Crystal  Symmetry  System  Functional  Remark  Result
As4 Ba1 Ca1 Mg2 Zn2  P-1, no. 2  Ba on the Mg site, in the growth limit that most favours this defect  ML-r2SCAN with HSE06 band edges  further charges may be stable  defect formation energy at mid-gap 1.93 eV
Mg5Al3TeSe7  P3  -  ML-HSE06  -  electronic contribution to the dielectric constant 4.90
orthorhombic BiVO4(001) covered by rhombohedral MgTiO3(01-12)  -  -  ML-r2SCAN+rVV10 with HSE06 band edges  -  valence band offset ΔEv (positive if lower in BiVO4) -0.39 eV
Ba1 Ga1 Na1 O6 Te1  I-4, no. 82  -  ML-r²SCAN  -  r2SCAN-calculated ε_inf 3.89
IrZn2Sb  P63/mmc  -  ML-r2SCAN+rVV10  -  incompressibility 136 GPa
Cl5 Yb1 Zn1  C2/m, no. 12  -  ML-r²SCAN  -  ΔEf -1.91 eV atom⁻¹
Ag2 Se2 Sn1 Te1  Cmc21, no. 36  substitutional W impurity at the Sn site, in the growth limit that most favours this defect  ML-r2SCAN+rVV10 with HSE06 band edges  further charges may be stable  defect formation energy at mid-gap 2.01 eV
Bi1 O2 Y2  I4/mmm, no. 139  (118) surface plane  ML-r2SCAN+rVV10  -  work function 3.67 eV
SiO2(110) [I-42d] on top of tetragonal ZnSnP2(110)  -  -  ML-r2SCAN+rVV10  this method failed a lab check  work per unit area to separate the interface into two free surfaces 1.42 J/m^2
Pt7 S2 Sn1  I4/mmm, no. 139  (105) surface plane  ML-r²SCAN  -  work function 5.20 eV
Pt1 Sb1 Si1  Pbca, no. 61  -  ML-r²SCAN  -  static dielectric constant 32.7
junction between InxGa1−xAs (x = 0.1875) and Ge1−xSnx (x = 0.03125) on a (110) Si0.875Sn0.125 substrate  -  -  ML-HSE06 + spin-orbit coupling  this method failed a lab check  conduction band offset ΔEc (positive if lower in In0.1875Ga0.8125As) 0.06 eV